# ML estimates

| compound | space group | theory | remark | highest phonon wavenumber at q = 0 (without LO–TO splitting) [cm⁻¹] |
|---|---|---|---|---|
| LaTa3BiB7O18 | No. 119 | ML-r²SCAN+U+rVV10 | without LO-TO splitting | 1308 |